Estimated by a model fitted to DFT

Calculations on a film of TiTc(110) [Pm-3m] on NbIr(110) [P4/mmm] with ML-r2SCAN+rVV10 yield an interfacial work of separation of 5.21 J/m². With ML-r2SCAN+rVV10, we obtain for a film of Nb(110) [Im-3m] on SiO2(101) [P4_12_12] (remark: this method failed a lab check: work of separation) an interfacial work of separation of 2.72 J/m².